Machine-learning estimates (not first-principles results).

With ML-r2SCAN with HSE06 band edges, we obtain for F-terminated diamond(110) covered by Ti2AlC (remark: this method failed a lab check) an n-type Schottky barrier height of 1.44 eV.